Throughout this document, values are a machine-learned model's estimates of what the named functional would produce, not calculations or measurements. Some random noise has been added.

The dopant segregation energy (best interface site relative to the semiconductor interior, negative if the interface is preferred) that ML-r²SCAN assigns to interstitial B placed at the Yb3Si5-on-Ge(001) interface (remark: an idealized interface) is -1.83 eV.
Our ML-r²SCAN estimate of the interfacial dopant segregation energy for Sn at a site normally held by Si placed at the Ta2Si-on-SiGe(001) interface (remark: an idealized interface) is 0.5 eV.
Our ML-r²SCAN estimate of the dopant segregation energy for a single P atom replacing Ge at the interface between NiSi and Ge(110) (remark: an idealized interface) is about -1.1 eV.
Result for the Al_Ge substitutional defect at the junction of ZrNi2Ga and Ge(110) (remark: an idealized interface), ML-r²SCAN level, bulk-to-interface transfer energy (dopant energy at the best interface site minus that in the semiconductor): -1.5 eV.
ML-r²SCAN dopant segregation energy for one Mn atom in an interstitial position located at the Si(111)/Pt2Si boundary (remark: an idealized interface): -2.4 eV.
The best-site segregation energy (interface minus semiconductor interior) obtained with ML-r²SCAN for the Ni interstitial at the Si(001) face beneath a layer of Y2O3 (remark: an idealized interface; a learned potential made the glass) is 0.0 eV.
The interfacial segregation energy (energy at the preferred interface site, taking the semiconductor interior as zero) for the YZn/Si(001) heterointerface hosting C substituting for Si (remark: an idealized interface), according to ML-r²SCAN, is -1.25 eV.
The value we adopt for the ML-r²SCAN segregation energy (final minus initial energy as the dopant leaves the semiconductor interior for the best interface site) of Al at a site normally held by Si sitting between the V3Ge film and the Si(111) surface (remark: an idealized interface) is -1.60 eV.
Applied to HfO2 on Si(001) with one Na atom in an interstitial position at the interface (remark: an idealized interface; a learned potential made the glass), ML-r²SCAN gives the interface segregation energy (lowest-energy interface site minus semiconductor bulk site) as about -3.00 eV.
The value we adopt for the ML-r²SCAN segregation energy (final minus initial energy as the dopant leaves the semiconductor interior for the best interface site) of a single Au interstitial at the plane of contact between Zr2Si and Ge(111) (remark: an idealized interface) is about -2.9 eV.
The ML-r²SCAN data give the segregation energy per dopant atom for the Cu_i defect placed at the Dy0.6Hf0.4O1.7-on-SiGe3(001) interface (remark: an idealized interface; a learned potential made the glass) as about -1.6 eV.
If you need the dopant segregation energy (best interface site relative to the semiconductor interior, negative if the interface is preferred) for the Cr interstitial at the interface between NbGe2 (CrSi2 type) and Si(110) (remark: an idealized interface), ML-r²SCAN gives -2.0 eV.
Going by ML-r²SCAN, the segregation energy (dopant energy at the best interface site minus that inside the semiconductor) for Ge on the Si sublattice at an interface site in the ScAs (rock salt)/Si(001) stack (remark: an idealized interface) should be -0.1 eV.
Question: For the Al_Ge substitutional defect at an interface site in the Ir2Si (Co2Si type)/Ge(001) stack (remark: an idealized interface), what is the bulk-to-interface segregation energy in ML-r²SCAN? Answer: -0.81 eV.
The dopant segregation energy (positive if the dopant prefers the semiconductor interior to every interface site) that ML-r²SCAN assigns to the Ag interstitial at the junction of Pt (fcc) and Ge(111) (remark: an idealized interface) is about -1.9 eV.
